| crystal | space group | method | distance to the next valence band [eV] |
|---|---|---|---|
| Sr2Nb2O7 | C2/m | ML-DFT-r2SCAN | 0.13 |